Estimates for ideal, clean interfaces

ML-r2SCAN+rVV10 predicts that the tetragonal Bi2O2Te(101)/rhombohedral RbDyO2(0001) interface has a work of separation of 0.31 J/m². ML-r2SCAN+rVV10 gives the CsCl-type TlCl(110)/orthorhombic CaTiO3(001) interface a work of separation of 0.82 J/m². ML-r2SCAN+rVV10 predicts that the tetragonal NbTe4(110)/orthorhombic Ca2Si(100) interface (remark: this method failed a lab check: work of separation) has a work of separation of 1.53 J/m². ML-r2SCAN+rVV10 gives Pm-3m TiRu(110) on Im-3m Na(110) a work of separation of 1.45 J/m². ML-r2SCAN+rVV10 gives the tetragonal SnO2(101)/monoclinic CaGa4O7(100) interface a work of separation of 2.19 J/m². ML-r2SCAN+rVV10 gives the tetragonal Sn(101)/orthorhombic ScSi(111) interface a work of separation of 1.51 J/m². ML-r2SCAN+rVV10 gives the B2 YAg(111)/half-Heusler HoNiSb(110) interface (remark: this method failed a lab check: work of separation) a work of separation of 2.16 J/m². ML-r2SCAN+rVV10 predicts that R-3m PdCoO2(01-15) on R-3 ZnPtF6(01-12) (remark: this method failed a lab check: work of separation) has a work of separation of 1.25 J/m². ML-r2SCAN+rVV10 predicts that Pm-3m Ba3SnO(110) on Pm-3m ZrRu(110) has a work of separation of 1.93 J/m². ML-r2SCAN+rVV10 predicts that the cubic SrTl(100)/hexagonal Hf5Si3(0001) interface has a work of separation of 2.41 J/m². ML-r2SCAN+rVV10 predicts that the monoclinic TaSb2(001)/cubic HoTl(111) interface has a work of separation of 2.48 J/m². ML-r2SCAN+rVV10 gives the TaN(10-10) [P-6m2]/orthorhombic Pd2B(101) interface a work of separation of 1.69 J/m². ML-r2SCAN+rVV10 gives the rhombohedral MoB2(10-14)/hexagonal ScTe(10-11) interface a work of separation of 2.23 J/m². ML-r2SCAN+rVV10 gives I4/mmm La2BiO2(101) on C2/m CuAl(10-1) a work of separation of 1.44 J/m². ML-r2SCAN+rVV10 gives the hexagonal MgB2(0001)/tetragonal SnO(001) interface (remark: this method failed a lab check: work of separation) a work of separation of 1.52 J/m². ML-r2SCAN+rVV10 gives the tetragonal Zr5Te4(100)/marcasite-type NiSb2(010) interface a work of separation of 1.14 J/m².